{"compound": "amorphous germanium-antimony-tellurium-selenium (19 at.% Ge, 5 at.% Sb, 65 at.% Te and 11 at.% Se)", "method": "ML-r2SCAN+D3", "remark": "a learned potential made the glass", "formation energy [eV atom⁻¹]": 0.03}
{"compound": "Ba0.5Sr0.5Zr0.25Hf0.75O3/SrSnO3 on KTaO3(001)", "method": "an ML model of a dielectric-dependent hybrid + spin-orbit coupling", "remark": "this method failed a lab check", "conduction-band edge of the second layer above that of the first layer [eV]": -1.60}
{"compound": "orthorhombic Ga₇MoY₃", "space_group": "Cmcm", "method": "ML-DFT-r2SCAN", "modulus of elasticity in shear [GPa]": 58}
{"compound": "Y4GeSb2Te", "space_group": "I-42m", "method": "ML-DFT-r2SCAN", "E_f [eV atom⁻¹]": -1.36}
{"compound": "single-layer PdSe₂ in contact with Ta(111)", "method": "ML-r2SCAN+rVV10", "ideal work of separation (unrelaxed) [J m⁻²]": 6.62}
{"compound": "Ga₀.₄₃₇₅Al₀.₅₆₂₅As/In₀.₂₅Al₀.₁₂₅Ga₀.₆₂₅As heterojunction, coherently strained to (001)-oriented In₀.₃₇₅Ga₀.₆₂₅As", "method": "ML-HSE06 + spin-orbit coupling", "remark": "this method failed a lab check", "conduction-band edge of the second layer above that of the first layer [eV]": -0.52}
{"compound": "PbZrO3", "space_group": "Pbam", "system": "interstitial H, in the growth that favours it most", "method": "ML-r2SCAN with HSE06 band edges", "remark": "further charges may be stable", "midgap formation energy [eV]": 0.72}
{"compound": "Sc₅Si₃/6H-SiC(000-1) stack", "method": "ML-DFT-r2SCAN", "interface energy per unit area [J m⁻²]": 1.56}
{"compound": "InAs/Zn₀.₂₅Cd₀.₅Mg₀.₂₅Se heterojunction, coherently strained to (001)-oriented InP", "method": "ML-HSE06 + spin-orbit coupling", "remark": "this method failed a lab check", "conduction-band edge of the second layer above that of the first layer [eV]": 0.54}
{"compound": "V₃Pt/GaAs(110) stack", "method": "ML-r2SCAN with HSE06 band edges", "remark": "this method failed a lab check", "φBn [eV]": 0.57}
{"compound": "tetragonal MoSnW", "space_group": "I4/mmm", "system": "(001) surface", "method": "ML-DFT-r2SCAN", "surface energy per unit area [J m⁻²]": 0.44}
{"compound": "AcIr3Ga2", "space_group": "Pbam", "method": "ML-DFT-r2SCAN", "Drude plasma frequency [eV]": 3.69}
{"compound": "triclinic CaCl₆MgPb", "space_group": "P-1", "method": "ML-DFT-r2SCAN", "ε∞ (r2SCAN)": 3.22}
{"compound": "LaMgIn7Si2", "space_group": "I4/mmm", "system": "(102) surface", "method": "ML-DFT-r2SCAN", "work function φ [eV]": 3.89}
{"compound": "β-In₀.₅Al₀.₅GaO₃/β-Ga₁.₇₅In₀.₂₅O₃ heterojunction, coherently strained to (−201)-oriented β-Al₀.₂₅Ga₁.₇₅O₃", "method": "an ML model of a dielectric-dependent hybrid + spin-orbit coupling", "remark": "this method failed a lab check", "valence-band edge of the first layer above that of the second layer [eV]": 0.27}
{"compound": "β-AlGa₀.₇₅In₀.₂₅O₃/β-AlGa₀.₅In₀.₅O₃ heterojunction, coherently strained to (−201)-oriented β-Ga₂O₃", "method": "an ML model of a dielectric-dependent hybrid + spin-orbit coupling", "remark": "this method failed a lab check", "valence-band edge of the first layer above that of the second layer [eV]": -0.30}